Values estimated by a neural network for possibly hypothetical materials (not simulated directly):

Calculations on the (100) surface of Sr9Sn9Pd9Pt5 (space group C2/m) with ML-r²SCAN yield a work function of 2.92 eV.